Estimated by a model fitted to DFT

1. P6_3/mcm Nb5N6(0001) deposited on Pnma tin monosulfide (100): estimated r²SCAN+rVV10 (remark: this method failed a lab check: work of separation) ideal work of separation (W_sep) 1.7 J m⁻²
2. R-3m bismuth(01-15) deposited on Im-3m tungsten(111): estimated r²SCAN+rVV10 ideal work of separation (W_sep) 2.7 J m⁻²
3. P4_2/mnm molybdenum dioxide (100) deposited on Fm-3m lanthanum(100): estimated r²SCAN+rVV10 ideal work of separation (W_sep) 3 J m⁻²
4. cadmium(0001)–CrB-type tantalum monoboride (101) interface: estimated r²SCAN+rVV10 (remark: this method has passed no lab check, and failed one on pairs that react) separation work 2.2 J m⁻²
5. Fm-3m tin telluride (110) deposited on P2_1/c TlAsS2(001): estimated r²SCAN+rVV10 ideal work of separation (W_sep) 0.3 J m⁻²
6. I4/mmm bismuth oxyselenide (103) deposited on F-43m beryllium telluride (110): estimated r²SCAN+rVV10 ideal work of separation (W_sep) 0.7 J m⁻²
7. P-3m1 platinum diselenide (0001) deposited on P6/mmm ThNi2(0001): estimated r²SCAN+rVV10 ideal work of separation (W_sep) 1.9 J m⁻²
8. Pm-3m scandium trialuminide (110) deposited on Cmcm tin selenide (010): estimated r²SCAN+rVV10 (remark: this method failed a lab check: work of separation) ideal work of separation (W_sep) 1.1 J m⁻²
9. CuZn(110)–B-terminated CuAl2-type ditungsten boride (001) interface: estimated r²SCAN+rVV10 (remark: this method has passed no lab check, and failed one on pairs that react) separation work 3 J m⁻²
10. Pnma zirconium monogermanide (001) deposited on Fm-3m Co2MnSi(111): estimated r²SCAN+rVV10 ideal work of separation (W_sep) 4.1 J m⁻²
11. Fd-3m LaRu2(110) on Cmcm Pd3Te2(010): estimated r²SCAN+rVV10 ideal work of separation (W_sep) 2.8 J m⁻²
12. P4/mbm Mo3B2(201) deposited on P6_3/mmc dihafnium sulfide (0001): estimated r²SCAN+rVV10 ideal work of separation (W_sep) 4.5 J m⁻²
13. R-3m Pt3Te4(0001) on Fm-3m Ag(100): estimated r²SCAN+rVV10 ideal work of separation (W_sep) 1.2 J m⁻²
14. osmium(0001)–rutile-type magnesium fluoride (110) interface: estimated r²SCAN+rVV10 (remark: this method failed a lab check: a work of adhesion's change between two substrates) separation work 0.7 J m⁻²
15. Fm-3m rhodium(100) deposited on Ia-3 praseodymium(III) oxide (110): estimated r²SCAN+rVV10 (remark: this method failed a lab check: work of separation) ideal work of separation (W_sep) 2.1 J m⁻²
16. C2/m Ni3Sn4(001) on I4/mmm Pt2Si(101): estimated r²SCAN+rVV10 ideal work of separation (W_sep) 2.3 J m⁻²
17. P4/mmm Ba2Nb5O9(001) deposited on Pm-3m Mg3NF3(100): estimated r²SCAN+rVV10 (remark: this method failed a lab check: work of separation) ideal work of separation (W_sep) 2.6 J m⁻²
18. P6_3/mmc nickel arsenide (10-10) deposited on P-6m2 niobium nitride (10-12): estimated r²SCAN+rVV10 ideal work of separation (W_sep) 3.3 J m⁻²
19. I4_1/amd molybdenum monoboride (001) deposited on Pm-3n tungsten(100): estimated r²SCAN+rVV10 ideal work of separation (W_sep) 6.2 J m⁻²
20. Fm-3m neodymium monotelluride (100) deposited on P4_2/mnm germanium dioxide (100): estimated r²SCAN+rVV10 (remark: this method failed a lab check: work of separation) ideal work of separation (W_sep) 1.6 J m⁻²
21. C2/c gadolinium niobate (010) deposited on F-43m TiPtSn(110): estimated r²SCAN+rVV10 ideal work of separation (W_sep) 1.2 J m⁻²
22. platinum(001)–fluorite-type strontium fluoride (110) interface: estimated r²SCAN+rVV10 (remark: this method failed a lab check: a work of adhesion's change between two substrates) separation work 0.6 J m⁻²
23. Pm-3m ScPt3(100) deposited on P-3m1 magnesium iodide (01-11): estimated r²SCAN+rVV10 (remark: this method failed a lab check: work of separation) ideal work of separation (W_sep) 1.2 J m⁻²
24. Pm-3n V3Ge(100) deposited on R-3m sodium bifluoride (11-20): estimated r²SCAN+rVV10 (remark: this method failed a lab check: work of separation) ideal work of separation (W_sep) 0.9 J m⁻²